# Neural-network predictions for real and hypothetical materials (not first-principles results)

crystal, theory, remark, result
hexagonal molybdenum ditelluride (0001) with a lutetium orthovanadate (110) overlayer, ML-r2SCAN+rVV10 with HSE06 band edges, -, CBM of LuVO4 relative to MoTe2 -0.43 eV
zinc germanium nitride (010) with a lead selenide (110) overlayer, ML-r2SCAN+rVV10 with HSE06 band edges, -, CBM of PbSe relative to ZnGeN2 -1.49 eV
P63/mmc MoTe2(0001) on Fm-3m MgSe(100), ML-r2SCAN+rVV10 with HSE06 band edges, -, CBM of MoTe2 relative to MgSe -1.03 eV
indium arsenide (100) with a strontium oxide (100) overlayer, ML-r2SCAN+rVV10 with HSE06 band edges, -, CBM of SrO relative to InAs 2.14 eV
rhombohedral alumina(0001) with a gallium phosphide (110) overlayer, ML-r2SCAN+rVV10 with HSE06 band edges, -, CBM of GaP relative to Al2O3 -3.47 eV
"germanium(110) with an aluminum nitride (10-10) overlayer, lattice match 2", ML-r2SCAN+rVV10 with HSE06 band edges, -, CBM of AlN relative to Ge 2.02 eV
Ba2TiSi2O8(100) with a strontium bismuth tantalate (110) overlayer, ML-r2SCAN+rVV10 with HSE06 band edges, -, CBM of SrBi2Ta2O9 relative to Ba2TiSi2O8 -1.20 eV
"tin dioxide (100) with an InGaSb2(100) [zincblende (110)] overlayer, lattice match 2", ML-r2SCAN+rVV10 with HSE06 band edges, -, CBM of InGaSb2 relative to SnO2 0.58 eV
"MgPdF6(0001) with a strontium fluoride (111) overlayer, lattice match 2", ML-r2SCAN+rVV10 with HSE06 band edges, -, CBM of SrF2 relative to MgPdF6 5.53 eV
"rubidium hydride (110) with a copper aluminum disulfide (110) overlayer, lattice match 3", ML-r2SCAN+rVV10 with HSE06 band edges, -, CBM of CuAlS2 relative to RbH -0.15 eV
lead chlorofluoride (001) with a potassium hydride (100) overlayer, ML-r2SCAN+rVV10 with HSE06 band edges, -, CBM of KH relative to PbClF 3.59 eV
KPrO2(0001) with a sodium iodide (100) overlayer, ML-r2SCAN+rVV10 with HSE06 band edges, 4f levels left out, CBM of NaI relative to KPrO2 -3.89 eV
gallium arsenide (110) with a boron subarsenide (10-11) overlayer, ML-r2SCAN+rVV10 with HSE06 band edges, -, CBM of B6As relative to GaAs 0.94 eV
lutetium niobate (010) with a calcium hydride iodide (001) overlayer, ML-r2SCAN+rVV10 with HSE06 band edges, -, CBM of CaHI relative to LuNbO4 0.62 eV
gallium arsenide (110) with a krypton difluoride (101) overlayer, ML-r2SCAN+rVV10 with HSE06 band edges, -, CBM of KrF2 relative to GaAs 0.52 eV
tin dioxide (101) with an argon(100) overlayer, ML-r2SCAN+rVV10 with HSE06 band edges, -, CBM of Ar relative to SnO2 4.87 eV
bismuth tantalate (010) with an yttrium scandate (001) overlayer, ML-r2SCAN+rVV10 with HSE06 band edges, -, CBM of YScO3 relative to BiTaO4 2.08 eV
germanium(100) with a zinc monoantimonide (100) overlayer, ML-r2SCAN+rVV10 with HSE06 band edges, -, CBM of ZnSb relative to Ge -0.24 eV
c-BN(110) with a cesium bromide (110) overlayer, ML-r2SCAN+rVV10 with HSE06 band edges, -, CBM of CsBr relative to BN 1.13 eV
bismuth oxyfluoride (001) with a distrontium silicide (001) overlayer, ML-r2SCAN+rVV10 with HSE06 band edges, -, CBM of Sr2Si relative to BiOF 0.35 eV
La4Ti3O12(10-14) with a potassium chloride (100) overlayer, ML-r2SCAN+rVV10 with HSE06 band edges, -, CBM of KCl relative to La4Ti3O12 0.92 eV
HgCdTe2(100) [zincblende (110)] with a BiAlO3(11-20) overlayer, ML-r2SCAN+rVV10 with HSE06 band edges, -, CBM of BiAlO3 relative to HgCdTe2 1.01 eV
thallium chloride (110) with a La4Ti3O12(10-14) overlayer, ML-r2SCAN+rVV10 with HSE06 band edges, -, CBM of La4Ti3O12 relative to TlCl 1.40 eV
"R-3m RbLuS2(10-14) on Fd-3m Ge(100), fit 4", ML-r2SCAN+rVV10 with HSE06 band edges, -, CBM of RbLuS2 relative to Ge 0.33 eV